Surrogate-model predictions

{"compound": "4H-SiC", "system": "Be-on-C substitution paired with substitutional Ga on the Si site at nearest-neighbour distance", "method": "ML-predicted HSE06", "remark": "shallow levels aren't counted", "depth of the -1/-2 level below the CBM [eV]": 1.37}
{"compound": "wurtzite GaN", "space_group": "P63mc", "system": "Cl-on-N substitution and B occupying one Ga site side by side", "method": "surrogate HSE06", "remark": "shallow levels aren't counted", "ε(+2/0) measured down from the conduction band edge [eV]": 0.26}